Li2MgAs2 [Cmc21] was studied in ML-HSE, where its estimated bandgap energy equals 0.54 eV. Within ML-HSE, triclinic Cs₆Bi₅ReOCl₄F₃₀ [P1] is found to have an estimated bandgap energy of 2.19 eV.